Machine-learning estimates, not calculations

According to ML-r2SCAN+rVV10, the cobalt monosilicide (100) [P213]/LaRh(010) [Cmcm] interface has an ideal work of separation of 2.54 J m⁻². At the ML-r2SCAN+rVV10 level, I4/mmm Ca4P2O(001) on F-43m GaSb(100) shows an ideal work of separation of 0.95 J m⁻². According to ML-r2SCAN+rVV10, the TiGa3(112) [I4/mmm]/Ti6Ge5(010) [Ibam] interface has an ideal work of separation of 2.71 J m⁻². According to ML-r2SCAN+rVV10, I41/amd YSi2(001) on Pm-3m LaMg(100) has an ideal work of separation of 2.64 J m⁻². At the ML-r2SCAN+rVV10 level, rhenium(0001)/Sn-ended calcium stannate (010) (remark: this method failed a lab check: a work of adhesion's change between two substrates) shows an ideal work of separation of 2.59 J m⁻². At the ML-r2SCAN+rVV10 level, AgMg(110)/titanium monoboride (210) (remark: this method has passed no lab check, and failed one on pairs that react) shows an ideal work of separation of 2.37 J m⁻². According to ML-r2SCAN+rVV10, the PtCoO2(0001) [R-3m]/gallium antimonide (111)A [F-43m] interface (remark: this method failed a lab check: work of separation) has an ideal work of separation of 3.6 J m⁻². According to ML-r2SCAN+rVV10, P63/mmc Cr2AlC(10-10) on P6/mmm YGa2(10-11) has an ideal work of separation of 1.97 J m⁻². At the ML-r2SCAN+rVV10 level, the silver copper sulfide (010) [Cmcm]/neodymium metaborate (10-1) [C2/c] interface shows an ideal work of separation of 0.44 J m⁻². At the ML-r2SCAN+rVV10 level, the Ru5Si3(010) [Pbam]/thallium fluoride (100) [Pbcm] interface (remark: this method failed a lab check: work of separation) shows an ideal work of separation of 0.73 J m⁻². At the ML-r2SCAN+rVV10 level, the cadmium selenide (110) [F-43m]/NbRuSb(110) [F-43m] interface shows an ideal work of separation of 1.7 J m⁻². At the ML-r2SCAN+rVV10 level, Pm-3m TiRe(100) on Pm-3m PrMg(110) shows an ideal work of separation of 3.5 J m⁻².